Estimated by a model fitted to DFT

crystal	case	functional	binding energy (Fermi level at the valence band's top) [eV]
3C-SiC	As on the Si sublattice in the first coordination shell of substitutional F on the C site	ML-HSE06	-1.24